ML-r²SCAN predicts that Zr6PtSb2 [P-62m, #189] has a resistivity ρ at 300 K of 45.1 micro-ohm cm.
ML-r²SCAN predicts that Sc5GeO5 [C2/m, #12] has a resistivity ρ at 300 K of 38.9 micro-ohm cm.
ML-r²SCAN predicts that La3CoTePt3 [Pmm2, #25] has a resistivity ρ at 300 K of 63 micro-ohm cm.
ML-PBEsol with spin–orbit coupling predicts that FePdSi3 [I4mm, #107] has a resistivity ρ at 300 K of 28.0 micro-ohm cm.
ML-PBEsol gives MgPd2In [Fm-3m, #225] a resistivity ρ at 300 K of 6.2 micro-ohm cm.
ML-PBEsol with spin–orbit coupling predicts that Ca4In9Si3Pt4 [R3, #146] has a resistivity ρ at 300 K of 49 micro-ohm cm.
ML-PBEsol gives Sc6Rh2O7 [Fm-3m, #225] a resistivity ρ at 300 K of 41.1 micro-ohm cm.
ML-PBEsol with spin–orbit coupling predicts that GeTaS2 [P6_3/mmc, #194] has a resistivity ρ at 300 K of 33.5 micro-ohm cm.
ML-r²SCAN predicts that Cr3TiC3O [Pm-3m, #221] has a resistivity ρ at 300 K of 61 micro-ohm cm.
ML-r²SCAN gives Ta6Be4Fe3Co2B10 [Immm, #71] a resistivity ρ at 300 K of 32.7 micro-ohm cm.
ML-PBEsol gives ScRh6SiSe3 [P-6, #174] a resistivity ρ at 300 K of 117 micro-ohm cm.
ML-PBEsol predicts that TiThB4 [Immm] has a resistivity ρ at 300 K of 10.0 micro-ohm cm.
ML-r²SCAN gives YLu2Nb2C2 [P-3m1] a resistivity ρ at 300 K of 44.5 micro-ohm cm.
ML-r²SCAN gives Nd7Tl2Zn11 [I222, #23] a resistivity ρ at 300 K of 113 micro-ohm cm.
ML-r²SCAN gives La3Mg3In22 [Pnma] a resistivity ρ at 300 K of 55 micro-ohm cm.
ML-r²SCAN predicts that ScCu [Pm-3m, #221] has a resistivity ρ at 300 K of 18.4 micro-ohm cm.